Surrogate-model predictions

tetragonal Mo2B(001)/cubic LaCd(100) by surrogate r2SCAN+rVV10 → work of separation 3.4 J/m2
I41md NbP(101) on I41/amd TiO2(101) by surrogate r2SCAN+rVV10 (remark: this method failed a lab check: work of separation) → work of separation 1 J/m2
L12 VIr3(111)/tetragonal MoSi2(110) by surrogate r2SCAN+rVV10 → work of separation 5 J/m2
P-3m1 Co2AlSi2(01-11) on P4mm BaTiO3(110) by surrogate r2SCAN+rVV10 (remark: this method failed a lab check: work of separation) → work of separation 1.3 J/m2
tetragonal CrO2(110)/trigonal CaMg2N2(10-11) by surrogate r2SCAN+rVV10 (remark: this method failed a lab check: work of separation) → work of separation 1.5 J/m2
cubic PrB6(111)/cubic LuRh2(111) by surrogate r2SCAN+rVV10 → work of separation 3.3 J/m2
fcc Pt(100)/orthorhombic RuB2(110) by surrogate r2SCAN+rVV10 → work of separation 4.8 J/m2
CuZn(110) on GeO2(110) (rutile structure) by surrogate r2SCAN+rVV10 (remark: this method failed a lab check: a work of adhesion's change between two substrates) → work of separation 1.1 J/m2
tetragonal Ti4O5(100)/tetragonal MoSi2(001) by surrogate r2SCAN+rVV10 → work of separation 2.6 J/m2
tetragonal Rb2CaH4(001)/rhombohedral BaSnF6(10-10) by surrogate r2SCAN+rVV10 → work of separation 0.3 J/m2
cubic YIr2(110)/rhombohedral SnSb2Te4(0001) by surrogate r2SCAN+rVV10 (remark: this method failed a lab check: work of separation) → work of separation 2.3 J/m2
WSi-terminated W5Si3(110) with a Pd(001) overlayer by surrogate r2SCAN+rVV10 (remark: this method has passed no lab check, and failed one on pairs that react) → work of separation 4.8 J/m2
Pnma NiSi(001) on I4/m Ti5Se4(110) by surrogate r2SCAN+rVV10 → work of separation 1.3 J/m2
cubic ZrRu(100)/cubic HfN(100) by surrogate r2SCAN+rVV10 → work of separation 5.5 J/m2
B-terminated ZrB2(0001) with an Al3Sc(111) overlayer by surrogate r2SCAN+rVV10 (remark: this method has passed no lab check, and failed one on pairs that react) → work of separation 3.9 J/m2
hexagonal Re(10-10)/tetragonal Ta4N5(100) by surrogate r2SCAN+rVV10 → work of separation 3.6 J/m2
cubic MgAu(110)/tetragonal SnO2(101) by surrogate r2SCAN+rVV10 (remark: this method failed a lab check: work of separation) → work of separation 2.4 J/m2
CsCl-type NdHg(110)/cubic ZnS(110) by surrogate r2SCAN+rVV10 (remark: this method failed a lab check: work of separation) → work of separation 1.6 J/m2
P-3m1 Co2AlSi2(0001) on Fm-3m LaSb(100) by surrogate r2SCAN+rVV10 → work of separation 1.5 J/m2
Pnma SrNbO3(010) on I4/mcm Mo2B(001) by surrogate r2SCAN+rVV10 → work of separation 4.3 J/m2
cubic ScPt3(100)/rock-salt ThP(100) by surrogate r2SCAN+rVV10 → work of separation 3.4 J/m2
hexagonal LaCu2(0001)/tetragonal ZrO2(100) by surrogate r2SCAN+rVV10 (remark: this method failed a lab check: work of separation) → work of separation 1.6 J/m2
Pm-3m VTc(111) on P-6m2 WN(10-10) by surrogate r2SCAN+rVV10 → work of separation 3.4 J/m2
Im-3m Ra(110) on I41/amd Sn(110) by surrogate r2SCAN+rVV10 → work of separation 1.6 J/m2